{"compound": "Cs20P4PoS15F8", "space_group": "Cm", "method": "ML-HSEsol", "estimated band-gap energy (incl. SOC) [eV]": 2.45}
{"compound": "Bi2Cd18Te3Se18", "space_group": "C222_1", "method": "ML-r2SCAN + spin-orbit coupling", "conduction-band spin splitting [meV]": 0.0}